compound & space group & theory & result \\
\hline
Ba3Y2Mg7 & R-3m & ML-DFT-r2SCAN & bare conduction-electron plasma energy Ep 2.5 eV \\
SrGdAgTe3 & Cmcm & ML-r2SCAN+rVV10 & first-moment Debye temperature 179 K \\
Ba2CuGa7 & P1 & ML-DFT-r2SCAN & lowest plasmon energy 12 eV \\
tetragonal double perovskite Sr2GaSbO6 & - & ML-DFT-r2SCAN & estimated derivative of the band gap with respect to ln V -10.7 eV \\